According to ML-r²SCAN, Bi1 P1 (Fm-3m) has a N(E_F) of 0.0502 per eV per atom.

According to ML-r²SCAN, As2 Ca2 Ge1 (C2/m) has a N(E_F) of 0.062 per eV per atom.